# ML estimates for materials that may not exist (not first-principles results)

compound; theory; remark; electron barrier [eV]
Au (111) contact to 1L HfSe2; ML-r2SCAN+rVV10 with HSE06 band edges; this method failed a lab check; 0.25